Surrogate-model predictions

| Formula | Functional | Remark | Work of separation [J/m²] |
|---|---|---|---|
| hexagonal CaIn$_{2}$P$_{2}$(0001) on hexagonal gallium(II) sulfide (0001) | ML-r2SCAN+rVV10 | - | 0.38 |
| Zr(0001) on ZrC(110) (rock salt structure) | ML-r2SCAN+rVV10 | this method has passed no lab check, and failed one on pairs that react | 4.54 |
| Fm-3m KI(100) on Pcca BiGaO3(100) | ML-r2SCAN+rVV10 | - | 0.57 |
| Fddd TiGe2(111) on Fd-3m MgCu2(100) | ML-r2SCAN+rVV10 | - | 2.44 |
| R-3m Bi(0001) on Pm-3m MgAu(100) | ML-r2SCAN+rVV10 | - | 0.94 |
| tetragonal V$_{3}$B$_{2}$(100) on orthorhombic silver selenate (011) | ML-r2SCAN+rVV10 | this method failed a lab check: work of separation | 4.11 |
| Pm-3m ZrRu(100) on P6/mmm YGa2(0001) | ML-r2SCAN+rVV10 | - | 3.81 |
| thallium(0001) coating on N-terminated antiperovskite-structured Ti$_{3}$AlN(111) | ML-r2SCAN+rVV10 | this method has passed no lab check, and failed one on pairs that react | 1.24 |
| I-42m Cu2HgSiTe4(001) on P3121 Te(10-10) | ML-r2SCAN+rVV10 | - | 0.41 |
| tetragonal Nb$_{3}$Si$_{2}$(100) on orthorhombic LaRh(111) | ML-r2SCAN+rVV10 | - | 2.98 |
| fcc rhodium(111) on L12 VIr$_{3}$(110) | ML-r2SCAN+rVV10 | - | 5.03 |
| hexagonal YCu$_{5}$(0001) on rhombohedral nickel titanate (0001) | ML-r2SCAN+rVV10 | this method failed a lab check: work of separation | 2.39 |
| potassium(110) coating on tugarinovite-structured tungsten dioxide (100) | ML-r2SCAN+rVV10 | this method has passed no lab check, and failed one on pairs that react | 0.83 |
| cubic magnesium stannide (110) on cubic thallium hexachloroplatinate (100) | ML-r2SCAN+rVV10 | - | 0.78 |
| Td-TaIrTe$_{4}$(001) on trigonal Sb$_{2}$Te(0001) | ML-r2SCAN+rVV10 | - | 0.31 |
| hexagonal Ti$_{2}$AlC(0001) on rhombohedral Ca$_{2}$Pt$_{3}$O$_{8}$(0001) | ML-r2SCAN+rVV10 | this method failed a lab check: work of separation | 6.96 |
| tetragonal CuAu(001) on cubic strontium chloride (111) | ML-r2SCAN+rVV10 | this method failed a lab check: work of separation | 0.57 |
| Pm-3m NbIr3(110) on Pm-3m ZrIr3(111) | ML-r2SCAN+rVV10 | - | 4.91 |
| Fm-3m HfB12(111) on Im-3m Ta(111) | ML-r2SCAN+rVV10 | - | 5.84 |
| orthorhombic Ag₂BaSnSe₄(001)/cubic LiCl(100) interface | ML-r2SCAN+rVV10 | - | 0.3 |
| hexagonal YCu$_{5}$(10-10) on cubic rubidium fluoride (100) | ML-r2SCAN+rVV10 | this method failed a lab check: work of separation | 0.67 |
| tetragonal Sm$_{2}$O$_{2}$Te(103) on rhombohedral RbNdO$_{2}$(10-14) | ML-r2SCAN+rVV10 | - | 0.84 |
| tetragonal Hf$_{5}$Te$_{4}$(100) on tetragonal dimolybdenum boride (101) | ML-r2SCAN+rVV10 | - | 2.15 |
| lithium(110) coating on Sr-terminated orthorhombic perovskite-structured strontium zirconate (101) | ML-r2SCAN+rVV10 | this method failed a lab check: a work of adhesion's change between two substrates | 0.9 |
| R-3m LaSb5O12(10-14) on Pnma GeS(001) | ML-r2SCAN+rVV10 | - | 1.18 |
| body-centered tetragonal indium(001) on antifluorite dirhodium phosphide (110) | ML-r2SCAN+rVV10 | - | 2.56 |
| cubic Co$_{2}$MnSi(111) on hexagonal niobium nitride (10-10) | ML-r2SCAN+rVV10 | - | 3.09 |
| cubic SrMg(100) on tetragonal zinc fluoride (100) | ML-r2SCAN+rVV10 | this method failed a lab check: work of separation | 2.26 |
| orthorhombic Pd$_{2}$B(010) on cubic potassium zinc fluoride (100) | ML-r2SCAN+rVV10 | this method failed a lab check: work of separation | 0.84 |
| monoclinic bismuth vanadate (11-1) on orthorhombic thallium iodide (010) | ML-r2SCAN+rVV10 | - | 0.43 |
| cubic lithium chloride (100) on cubic indium antimonide (110) | ML-r2SCAN+rVV10 | - | 0.2 |
| NiAs-type rhodium monotelluride (10-10) on hexagonal Pm(0001) | ML-r2SCAN+rVV10 | - | 2.55 |